Properties predicted by machine learning for materials that may not exist (not simulated directly):

Compound & Functional & Remark & Static dielectric constant \\
\hline
amorphous Sn64Si16Zn12As8 oxide & ML-r²SCAN & a learned potential made the glass & 12.3 \\
non-crystalline indium tin hafnium oxide (Sn/(In+Sn+Hf) = 0.22, Hf/(In+Sn+Hf) = 0.16) & ML-r²SCAN & a learned potential made the glass & 16.6 \\
amorphous In60Sb28Si12 oxide & ML-r²SCAN & a learned potential made the glass & 14.1 \\
non-crystalline AlMgON (32.2 at.% Al, 15.2 at.% Mg, 31.1 at.% O and 21.6 at.% N) & ML-r²SCAN & a learned potential made the glass & 9.6 \\
non-crystalline Si0.583C0.417:H (16 at.% H, mass density 2.254 g cm⁻³) & ML-r²SCAN & a learned potential made the glass & 10.6 \\
non-crystalline ZrHfON (25.8 at.% Zr, 10.1 at.% Hf, 48.7 at.% O and 15.4 at.% N) & ML-r²SCAN & a learned potential made the glass & 25.9 \\
non-crystalline Ge-doped TiO2 (16 cation % Ge) & ML-r²SCAN & a learned potential made the glass & 24.4 \\
amorphous Zn84Sn13In3 oxide & ML-r²SCAN & a learned potential made the glass & 13.3 \\
non-crystalline Zr-Se-In (31 at.% Se and 10 at.% In, balance Zr) & ML-r²SCAN & a learned potential made the glass & 19.2 \\
non-crystalline silicon boron aluminum titanium oxide (B/(Si+B+Al+Ti) = 0.3, Al/(Si+B+Al+Ti) = 0.09, Ti/(Si+B+Al+Ti) = 0.09) & ML-r²SCAN & a learned potential made the glass & 4.41 \\
non-crystalline Se-Al (21 at.% Al, balance Se) & ML-r²SCAN & a learned potential made the glass & 8.9 \\
non-crystalline tantalum strontium niobium oxide (Sr/(Ta+Sr+Nb) = 0.34, Nb/(Ta+Sr+Nb) = 0.19) & ML-r²SCAN & a learned potential made the glass & 15.8 \\
amorphous Si49P21Ir16B14 oxide & ML-r²SCAN & a learned potential made the glass & 4.86 \\
amorphous Hf58Ge22Ti14Pd6 oxide & ML-r²SCAN & a learned potential made the glass & 16.6 \\
non-crystalline aluminum hafnium zirconium silicon oxide (Al0.86Hf0.06Zr0.04Si0.04O1.57) & ML-r²SCAN & a learned potential made the glass & 9.5 \\
amorphous Nb51Zr49 oxide & ML-r²SCAN & a learned potential made the glass & 23.5 \\